Rough figures, taken from calculations and perturbed at random

approximate r2SCAN predicts that B migration by the interstitial mechanism in HfO2 (Pca21) (polar orthorhombic, charge -1) has a migration barrier (along [1 0 0]) of 1.22 eV.
approximate HSE06 gives H at an interstitial site directly beside substitutional Ge on the Al site in alpha-Al2O3 an energy released by the reaction Ge_Al(0) + H_i(-1) → Ge_Al–H_i(-1) of 1.74 eV.